Properties predicted by machine learning for known or invented materials (not first-principles results)

We ran ML-r2SCAN+rVV10 on C4H16Cd2Mg15Se (C2/c) and found that its average electron effective mass is 0.51 m₀.
We ran ML-HSE on Cd2Hg4Te7As2Se2 (Fdd2) and found that its estimated band gap Eg is 0.96 eV.